ML estimates for known or invented materials (not calculations)

With ML-r2SCAN meta-GGA, we obtain for MoPt [Pmma] a modulus of rigidity (G) of 150 GPa.